Surrogate-model predictions

* indium(III) phosphide (InP), complex of Mn substituting for In and Mn substituting for In: ML-HSE06 binding energy (positive if they attract) (Mn_In(-1) + Mn_In(0) → Mn_In–Mn_In(-1)) 0.2 eV
* β-Ga2O3 (C2/m), interstitial Cr next to interstitial vanadium (V, which isn't a vacancy): surrogate HSE06 binding energy (positive if they attract) (Cr_i(+1) + vanadium_i(+2) → Cr_i–vanadium_i(+3)) -0.32 eV
* rutile stannic oxide, complex of Cd substituting for Sn and N substituting for O: estimated HSE06 binding energy (positive if they attract) (between neutral defects) 1.72 eV
* monoclinic zirconium oxide, complex of Ba substituting for Zr and N substituting for O: estimated HSE06 binding energy (positive if they attract) (Ba_Zr(-2) + N_O(-1) → Ba_Zr–N_O(-3)) -0.72 eV
* gallium(III) nitride (GaN), complex of Ca substituting for Ga and Hf substituting for Ga: ML-estimated HSE06 binding energy (positive if they attract) (Ca_Ga(0) + Hf_Ga(+1) → Ca_Ga–Hf_Ga(+1)) 0.24 eV
* zinc(II) oxide (ZnO), complex of C substituting for Zn and N in an interstitial position: estimated HSE06 binding energy (positive if they attract) (C_Zn(+2) + N_i(-1) → C_Zn–N_i(+1)) 3.16 eV
* gallium(III) phosphide (GaP), complex of Hf substituting for Ga and La substituting for Ga: estimated HSE06 binding energy (positive if they attract) (between neutral defects) 0.06 eV
* tungstenite (tungsten disulphide) (P6_3/mmc, hexagonal), complex of Mo substituting for W and Sn substituting for W: surrogate HSE06 binding energy (positive if they attract) (Fermi level at the conduction band's bottom) -0.2 eV
* ordered Hf0.5Zr0.5O2 (Pc, monoclinic), complex of Mg substituting for Zr and P substituting for Zr, an ordered alloy: estimated HSE06 binding energy (positive if they attract) (between neutral defects) 4.26 eV
* carbon (C) (Fd-3m, cubic), complex of a substitutional Be dopant and a substitutional Mn dopant: surrogate HSE06 binding energy (positive if they attract) (between neutral defects) 5.85 eV
* diamond cubic Si (Fd-3m), Bi on Si's site next to O on Si's site: surrogate HSE06 binding energy (positive if they attract) (Bi_Si(+1) + O_Si(0) → Bi_Si–O_Si(+1)) 1.49 eV
* zinc-blende ZnS (F-43m, cubic), complex of Al substituting for Zn and Ba substituting for Zn: estimated HSE06 binding energy (positive if they attract) (Al_Zn(+1) + Ba_Zn(0) → Al_Zn–Ba_Zn(+1)) 0.15 eV
* 2H-WSe2 (P63/mmc), B on W's site next to Nb on W's site: ML-predicted HSE06 binding energy (positive if they attract) (Fermi level at mid-gap) -0.36 eV
* cubic Y2O3 (Ia-3), Ca on Y's site next to In on Y's site: surrogate HSE06 binding energy (positive if they attract) (Ca_Y(0) + In_Y(0) → Ca_Y–In_Y(0)) 0.27 eV
* α-quartz silicon dioxide, complex of a Si antisite on the O site and N in an interstitial position: ML-predicted HSE06 binding energy (positive if they attract) (between neutral defects) 3.71 eV
* gallium(III) arsenide (GaAs), complex of In substituting for Ga and Na substituting for Ga: ML-estimated HSE06 binding energy (positive if they attract) (In_Ga(0) + Na_Ga(-1) → In_Ga–Na_Ga(-1)) 0.03 eV
* zinc-blende boron nitride, complex of Cl substituting for N and Si substituting for B: ML-estimated HSE06 binding energy (positive if they attract) (Cl_N(+2) + Si_B(+1) → Cl_N–Si_B(+3)) -1.97 eV
* 2H-MoS2 (P63/mmc), Mo on S's site next to a vacancy of Mo: surrogate HSE06 binding energy (positive if they attract) (between neutral defects) 3.06 eV
* 4H-SiC (P63mc), As on C's site next to interstitial Ni: ML-HSE06 binding energy (positive if they attract) (As_C(+1) + Ni_i(-1) → As_C–Ni_i(0)) 0.7 eV
* α-aluminium oxide (R-3c, rhombohedral), complex of Ni substituting for Al and Sn substituting for Al: estimated HSE06 binding energy (positive if they attract) (Ni_Al(+1) + Sn_Al(+1) → Ni_Al–Sn_Al(+2)) -0.37 eV
* A-lanthanum(III) oxide, complex of F substituting for O and K in an interstitial position: ML-estimated HSE06 binding energy (positive if they attract) (F_O(+1) + K_i(+1) → F_O–K_i(+2)) -0.08 eV
* diamond-cubic Ge (Fd-3m), Be on Ge's site next to Zn on Ge's site: ML-HSE06 binding energy (positive if they attract) (Be_Ge(-2) + Zn_Ge(-2) + 3 h⁺ → Be_Ge–Zn_Ge(-1)) -0.29 eV
* ferroelectric orthorhombic hafnium dioxide, complex of Co in an interstitial position and Li in an interstitial position: surrogate HSE06 binding energy (positive if they attract) (Fermi level at the host's own trapped hole's level) -0.28 eV
* zinc-blende AlAs (F-43m), In on Al's site next to P on As's site: ML-estimated HSE06 binding energy (positive if they attract) (between neutral defects) 0.13 eV